Surrogate-model predictions (not simulated directly)

Calculations on a-Ga–Ge–Si–S (11 at.% Ga, 34 at.% Ge, 28 at.% Si and 27 at.% S) with an ML model of a learned potential yield a mass density (ρ) of 3.74 g/cm3.
Calculations on an InIr₃(0001) slab [P6₃/mmc] with ML-RPBE yield a RPBE adsorption energy of H of -0.43 eV.
With ML-r²SCAN, we obtain for ZnPtSc₂O₆ [R-3] a CBM effective mass of 2.13 m_e.
Calculations on the Ni host with Ge solute at T = 400 K with ML-r²SCAN yield an intergranular segregation free energy of -0.39 eV.
With ML-r²SCAN, we obtain for a MoTc₄Al₃(201) slab [Cmcm] a specific surface energy of 2.56 J/m2.
With ML-r²SCAN+rVV10, we obtain for a film of LaOS(110) on indium monoselenide (0001) [P-6m2] (remark: this method failed a lab check) an ideal work of separation (W_sep) of 0.32 J/m2.
With ML-r²SCAN, we obtain for a stack with a mixed oxide of cesium (75%) and protactinium (25%) between amorphous SiO₂ and amorphous HfO₂ (remark: a learned potential made the glass; this method failed a lab check; the HfO2 is largely crystalline) a threshold voltage shift of -1.584 V.
With ML-r²SCAN, we obtain for the dilute limit of Mg doping in aluminium (Al) an impurity solution energy relative to its pure element of 0.29 eV.
With ML-r²SCAN, we obtain for Eu₂SnSeI₄ [Cmcm] an estimated energy band gap of 0.49 eV.
With ML-r²SCAN with HSE06 band edges, we obtain for ScIr/3C-SiC(100) (remark: this method failed a lab check) an E_c − E_F at the interface of 0.39 eV.
With ML-r²SCAN with HSE06 band edges, we obtain for ditungsten boride/silicon(111) (remark: this method failed a lab check) an E_c − E_F at the interface of 0.52 eV.
With ML-r²SCAN, we obtain for Mg3Si5 [P-62m] an electrical resistivity at 300 K of 26.9 μΩ cm.
Calculations on the (101) surface of TiPtMg [Pnma] with ML-r²SCAN yield a work function of 3.73 eV.
With ML-r²SCAN+rVV10, we obtain for P4/nmm BiOF(001) on I-42d CuGaTe2(110) (remark: this method failed a lab check) an ideal work of separation (W_sep) of 0.34 J/m2.
With ML-r²SCAN, we obtain for RuGa/indium arsenide (100) an interface energy per unit area of 0.79 J/m2.
Calculations on LaGa₂ [Cmmm] with ML-r²SCAN (remark: without LO-TO splitting) yield a highest-frequency Γ mode without LO–TO splitting of 225 cm^-1.